{"compound": "orthorhombic ordered ZnTe0.5S0.5", "space_group": "Ccc2", "method": "ML-r2SCAN+rVV10", "effective mass of holes [m_e]": 0.57}
{"compound": "rhombohedral Ni4GaMn7", "space_group": "R3m", "method": "ML-DFT-r2SCAN", "E_f [eV/atom]": -0.18}
{"compound": "stack with a mixed oxide of cesium (50%) and sodium (50%) between amorphous SiO2 and amorphous HfO2", "method": "ML-DFT-r2SCAN", "remark": "a learned potential made the glass; this method failed a lab check; the HfO2 is largely crystalline", "ΔVth [V]": -2.055}
{"compound": "orthorhombic C6O3N6", "space_group": "P212121", "method": "ML-DFT-r2SCAN", "effective mass of holes [m_e]": 8.4}
{"compound": "amorphous 66.3SiO2·22.7Sc2O3·11TiO2", "method": "ML-DFT-r2SCAN", "remark": "a learned potential made the glass", "form. energy [eV/atom]": -3.18}
{"compound": "monoclinic Lu3Cu3Ge2Te2Se6", "space_group": "P21/c", "method": "ML-DFT-r2SCAN", "E_f [eV/atom]": -1.00}
{"compound": "Cr3Si deposited on AlGaAs2(110)", "method": "ML-DFT-r2SCAN", "specific interfacial energy [J m-2]": 2.14}
{"compound": "rhombohedral Al2NbFeGe4", "space_group": "R3m", "method": "ML-DFT-r2SCAN", "estimated band gap [eV]": 0.00}